* Mn3Ga6CuIr2Pd12 (I-42m): ML-DFT (r2SCAN) imaginary dielectric function ε2 (interband only) at 0.75 eV 46.8
* Sr3Mg2Ga2Cu4Ni13 (Pm, #6): ML-DFT (r2SCAN) imaginary dielectric function ε2 (interband only) at 0.75 eV 50.5
* Nd8O5N3 (R-3m, #166): ML-DFT (r2SCAN) imaginary dielectric function ε2 (interband only) at 0.75 eV 2.61
* La8Nd10Pd5Au2 (I4/mmm, #139): ML-DFT (r2SCAN) imaginary dielectric function ε2 (interband only) at 0.75 eV 53